## Ba3Ga2O6 in I4/mmm, neutral O vacancy, O-rich
ML-r2SCAN+rVV10 results
formation energy: 4.19 eV

## P7 Rb3 S25 Ti3 in P6_3, neutral vacant P site, phosphorus-rich environment
ML-r2SCAN+rVV10 results
formation energy: 2.33 eV

## InAl3As4 in P-43m, neutral In vacancy, In-rich
ML-r²SCAN results
formation energy: 4.21 eV

## Au1 Bi7 Li50 Ru7 in C2, neutral vacant Bi site, bismuth-rich environment
ML-r²SCAN results
formation energy: 2.76 eV

## Fe4 La1 Sn6 in I-42m, neutral vacant La site, lanthanum-rich environment
ML-r²SCAN results
formation energy: 3.04 eV

## Fe9 O16 V1 in P2_1, neutral vacant O site, oxygen-rich environment
ML-r²SCAN results
formation energy: 3.09 eV

## Eu1 O1 S1 Ti1 in P4/nmm, neutral vacant Eu site, europium-rich environment
ML-r²SCAN results
formation energy: 2.95 eV

## Ni1 Rh1 in Pmma, neutral vacant Rh site, rhodium-rich environment
ML-r²SCAN results
formation energy: 1.52 eV